Estimated by a model fitted to DFT

Compound & Theory & Remark & Ideal work of separation (W$_{sep}$) [J/m²] \\
\hline
tetragonal MoO$_2$ (100)/trigonal MgI$_2$ (0001) stack & surrogate r2SCAN+rVV10 & this method failed a lab check: work of separation & 0.2 \\